# Machine-learning estimates for known or invented materials

With ML-r²SCAN+rVV10, we obtain for amorphous Ta56Si32Nb12 oxide (remark: a learned potential made the glass) a Young's modulus of 77 GPa.
Calculations on amorphous 62Bi2O3–38Ta2O5 (mol%) with ML-r²SCAN+rVV10 (remark: a learned potential made the glass) yield a Young's modulus of 61 GPa.
With ML-r²SCAN+rVV10, we obtain for a-(TiO$_2$)$_{0.927}$(Nb$_2$O$_5$)$_{0.042}$(GeO$_2$)$_{0.031}$ (remark: a learned potential made the glass) a Young's modulus of 117 GPa.
Calculations on a-(Ta$_2$O$_5$)$_{0.653}$(BaO)$_{0.347}$ with ML-r²SCAN+rVV10 (remark: a learned potential made the glass) yield a Young's modulus of 74 GPa.
With ML-r²SCAN+rVV10, we obtain for a-(In$_2$O$_3$)$_{0.379}$(SiO$_2$)$_{0.621}$ (remark: a learned potential made the glass) a Young's modulus of 87 GPa.
Calculations on a-Si$_{0.89}$Hf$_{0.11}$O$_{1.69}$N$_{0.21}$ with ML-r²SCAN+rVV10 (remark: a learned potential made the glass) yield a Young's modulus of 85 GPa.
With ML-r²SCAN+rVV10, we obtain for amorphous Ta59Al19La11Si11 oxide (remark: a learned potential made the glass) a Young's modulus of 88 GPa.
Calculations on amorphous Ni59B35C6 with ML-DFT-r2SCAN (remark: a learned potential made the glass; the modulus is about 15% above a fully relaxed glass's) yield a Young's modulus of 169 GPa.
With ML-r²SCAN+rVV10, we obtain for a-(ZrO$_2$)$_{0.609}$(TiO$_2$)$_{0.304}$(Nb$_2$O$_5$)$_{0.087}$ (remark: a learned potential made the glass) a Young's modulus of 126 GPa.
With ML-r²SCAN+rVV10, we obtain for a-Ta$_{51}$C$_9$N$_{24}$H$_{16}$ (at.%, density 1.580 g/cm³) (remark: a learned potential made the glass) a Young's modulus of 150 GPa.
With ML-r²SCAN+rVV10, we obtain for amorphous S22Se78 (remark: a learned potential made the glass) a Young's modulus of 10.8 GPa.
With ML-r²SCAN+rVV10, we obtain for amorphous Ca53Si47 oxynitride with 21% N (remark: a learned potential made the glass) a Young's modulus of 87 GPa.
With ML-r²SCAN+rVV10, we obtain for a-Ca$_{11}$Si$_9$C$_{80}$ (at.%, density 2.367 g/cm³) (remark: a learned potential made the glass) a Young's modulus of 198 GPa.
With ML-r²SCAN+rVV10, we obtain for a-(Nb$_2$O$_5$)$_{0.562}$(WO$_3$)$_{0.438}$ (remark: a learned potential made the glass) a Young's modulus of 47.6 GPa.
With ML-r²SCAN+rVV10, we obtain for a-Ge$_{19}$Si$_{33}$Te$_{28}$Se$_{20}$ (at.%) (remark: a learned potential made the glass) a Young's modulus of 31.1 GPa.
Calculations on amorphous C44Si42H14 at 2.550 g/cm³ with ML-r²SCAN+rVV10 (remark: a learned potential made the glass) yield a Young's modulus of 234 GPa.
With ML-r²SCAN+rVV10, we obtain for a-Ge$_{36}$As$_9$Te$_{17}$Se$_{38}$ (at.%) (remark: a learned potential made the glass) a Young's modulus of 22.9 GPa.
Calculations on a-Sc$_2$O$_3$–Lu$_2$O$_3$–Y$_2$O$_3$ (72 mol% Sc$_2$O$_3$, 15 mol% Lu$_2$O$_3$, 13 mol% Y$_2$O$_3$) with ML-r²SCAN+rVV10 (remark: a learned potential made the glass) yield a Young's modulus of 131 GPa.
With ML-r²SCAN+rVV10, we obtain for a-(Al$_2$O$_3$)$_{0.399}$(TeO$_2$)$_{0.35}$(ZnO)$_{0.252}$ (remark: a learned potential made the glass) a Young's modulus of 97 GPa.
Calculations on a-(HfO$_2$)$_{0.876}$(Lu$_2$O$_3$)$_{0.124}$ with ML-r²SCAN+rVV10 (remark: a learned potential made the glass) yield a Young's modulus of 143 GPa.
Calculations on amorphous Se47Al41P12 oxynitride with 52% N with ML-r²SCAN+rVV10 (remark: a learned potential made the glass) yield a Young's modulus of 105 GPa.
Calculations on amorphous Sb16S43Te41 with ML-r²SCAN+rVV10 (remark: a learned potential made the glass) yield a Young's modulus of 18.8 GPa.
With ML-r²SCAN+rVV10, we obtain for amorphous Ta58Ti22Si20 oxide (remark: a learned potential made the glass) a Young's modulus of 87 GPa.
With ML-r²SCAN+rVV10, we obtain for a-In$_{21}$Ge$_{17}$As$_5$Te$_{57}$ (at.%) (remark: a learned potential made the glass) a Young's modulus of 25.7 GPa.